ML estimates (not first-principles results).

P6₃/mcm Sc₅Si₃(0001) deposited on P6₃mc PbI₂(0001)
functional: ML-r²SCAN+rVV10 with HSE06 band edges
remark: this method failed a lab check
electron Schottky barrier: 0.30 eV